# Values estimated by a neural network for materials that may not exist (not first-principles results)

formula	method	remark	result
HoAuSn(110) (F-43m)/BaAgP(10-10) (P6_3/mmc) heterostructure	ML-r²SCAN+rVV10 with HSE06 band edges	4f levels left out	hole barrier from HoAuSn into BaAgP 0.30 eV
GST124(0001) (R-3m)/silver aluminum sulfide (101) (I-42d) heterostructure	ML-r²SCAN+rVV10 with HSE06 band edges	-	hole barrier from GeSb2Te4 into AgAlS2 1.26 eV
strontium stannate (001) (Pnma)/cadmium selenide (110) (F-43m) heterostructure	ML-r²SCAN+rVV10 with HSE06 band edges	-	hole barrier from SrSnO3 into CdSe -1.87 eV
Fm-3m Ba2MgWO6(110) on I-42d CuGaS2(101)	ML-r²SCAN+rVV10 with HSE06 band edges	-	hole barrier from Ba2MgWO6 into CuGaS2 -2.47 eV
R-3m RbErO2(0001) on P63mc CdSe(11-20), fit 2	ML-r²SCAN+rVV10 with HSE06 band edges	4f levels left out	hole barrier from RbErO2 into CdSe 1.31 eV
P21 Te2O5(001) on P42/nmc ZrO2(101), fit 2	ML-r²SCAN+rVV10 with HSE06 band edges	-	hole barrier from Te2O5 into ZrO2 0.02 eV
gold(I) iodide (001) (P4_2/ncm)/AgScO2(01-12) (R-3m) heterostructure	ML-r²SCAN+rVV10 with HSE06 band edges	-	hole barrier from AuI into AgScO2 0.77 eV
NaInSe2(10-14) (R-3m)/bismuth silicon oxide (100) (I23) heterostructure	ML-r²SCAN+rVV10 with HSE06 band edges	-	hole barrier from NaInSe2 into Bi12SiO20 1.06 eV